rubidium barium mercury antimonide RbBaHgSb (space group F4̄3m), mercury-on-barium antisite, at the defect's most favorable μ limit | ML-r2SCAN with HSE06 band edges (remark: further charges may be stable) | formation energy with the Fermi level at midgap: 0.5 eV
sodium yttrium bismuth oxide Na₄Y₃BiO₈ (space group R3̄m), bismuth-on-yttrium antisite, at the defect's most favorable μ limit | ML-r2SCAN with HSE06 band edges (remark: further charges may be stable) | formation energy with the Fermi level at midgap: 0.2 eV
potassium copper niobium selenide KCu₂NbSe₄ (space group Ama2), molybdenum replacing niobium, at the defect's most favorable μ limit | ML-r2SCAN+rVV10 with HSE06 band edges (remark: further charges may be stable) | formation energy with the Fermi level at midgap: 0.3 eV
calcium aluminum hafnium oxide Ca₂Al₂Hf₂O₉ (space group Pbcn), nitrogen replacing oxygen, at the defect's most favorable μ limit | ML-r2SCAN with HSE06 band edges (remark: further charges may be stable) | formation energy with the Fermi level at midgap: 1.4 eV
Al5C3N (space group P63mc), Si on Al's site, in the growth that favours it most | ML-r2SCAN with HSE06 band edges (remark: further charges may be stable) | formation energy with the Fermi level at midgap: -0.4 eV
potassium bismuth telluride KBi₃Te₅ (space group C2/m), bismuth vacancy defect, at the defect's most favorable μ limit | ML-r2SCAN+rVV10 with HSE06 band edges (remark: further charges may be stable) | formation energy with the Fermi level at midgap: 0.9 eV
SrGa2SiO6 (space group P21/c), Zr on Ga's site | an ML model of the study of a defect (r2SCAN, against HSE06's band edges, with one trapped carrier's self-interaction removed) (remark: further charges may be stable) | formation energy of the defect with the Fermi level at mid-gap, under growth conditions that favour it: 0.0 eV
chalcopyrite BeGeN₂, interstitial platinum atom, at the defect's most favorable μ limit | ML-r2SCAN with HSE06 band edges (remark: further charges may be stable) | formation energy with the Fermi level at midgap: 8.3 eV
ZnGaAlAs2S (space group P3m1), interstitial H | an ML model of the study of a defect (r2SCAN, against HSE06's band edges) (remark: further charges may be stable) | formation energy of the defect with the Fermi level at mid-gap, under growth conditions that favour it: 1.8 eV
Ca₃Al₃NbSi₂O₁₄ (space group P321), titanium replacing niobium, at the defect's most favorable μ limit | ML-r2SCAN with HSE06 band edges (remark: further charges may be stable) | formation energy with the Fermi level at midgap: -0.4 eV
tetraarsenic tetrasulfide (As₄S₄) (space group P2₁/c), interstitial copper atom | an ML model of the study of a defect (r2SCAN+rVV10, against HSE06's band edges) (remark: further charges may be stable) | formation energy of the defect with the Fermi level at mid-gap, under growth conditions that favour it: 1.1 eV
CdAlAsSe (space group R3m), cadmium-on-aluminum antisite, at the defect's most favorable μ limit | ML-r2SCAN+rVV10 with HSE06 band edges (remark: further charges may be stable) | formation energy with the Fermi level at midgap: 0.6 eV
barium gallium oxide Ba₂Ga₆O₁₁ (space group Pnnm), fluorine replacing oxygen, at the defect's most favorable μ limit | ML-r2SCAN with HSE06 band edges (remark: further charges may be stable) | formation energy with the Fermi level at midgap: -0.2 eV
gallium aluminum nitride GaAl₃N₄ (space group P4̄3m), oxygen replacing nitrogen, at the defect's most favorable μ limit | ML-r2SCAN with HSE06 band edges (remark: further charges may be stable) | formation energy with the Fermi level at midgap: 0.3 eV
Ge₄SiSe₆ (space group Cc), tantalum replacing germanium, at the defect's most favorable μ limit | ML-r2SCAN with HSE06 band edges (remark: further charges may be stable) | formation energy with the Fermi level at midgap: 2.7 eV
Hg₂CdTe₂S (space group Cmc2₁), interstitial hydrogen atom | an ML model of the study of a defect (r2SCAN+rVV10, against HSE06's band edges) (remark: further charges may be stable) | formation energy of the defect with the Fermi level at mid-gap, under growth conditions that favour it: 1.0 eV